Predictions of a model fitted to DFT for known or invented materials

[ML-DFT (r2SCAN)] crystalline PtN on amorphous ZrO2 (remark: a learned potential made the glass; this method failed a lab check): EWF = 4.6 eV
[ML-DFT (r2SCAN)] Ta3Ag/amorphous alumina interface, with 2 interfacial O atoms per nm² (remark: a learned potential made the glass; this method failed a lab check): EWF = 4.0 eV
[ML-DFT (r2SCAN)] largely disordered Tl3Mg/amorphous zirconia interface, with 2 interfacial O atoms per nm² (remark: a learned potential made the glass; this method failed a lab check): EWF = 4.1 eV
[ML-DFT (r2SCAN)] Fe3Be/amorphous zirconia interface (remark: a learned potential made the glass; this method failed a lab check): EWF = 4.1 eV